Machine-learning estimates, not calculations

P-3m1 Er2O2Se(0001) on Fm-3m CaTe(100); ML-r2SCAN+rVV10; ideal work of separation (W_sep): 0.5 J/m^2
tetragonal Hf5Te4(110)/cubic HfPdSn(110); ML-r2SCAN+rVV10 (remark: this method failed a lab check: work of separation); ideal work of separation (W_sep): 1.6 J/m^2